Machine-learning estimates for real and hypothetical materials:

Task: estimate the ML-r2SCAN+U result for FeSn2SbO8 [Immm].
Answer: formation energy -1.83 eV/atom

Task: estimate the ML-DFT (r2SCAN) result for Pd5CuCa4 [P63mc].
Answer: plasma energy 3.53 eV

Q: What does ML-DFT (r2SCAN) give for Al2GaRh3 [P4/mmm, No. 123]?
A: The plasma energy is 4.73 eV.

Task: estimate the ML-r2SCAN+rVV10 result for amorphous Ta42Ga24Ti21Si13 oxide (remark: a learned potential made the glass).
Answer: gravimetric density 5.68 g/cc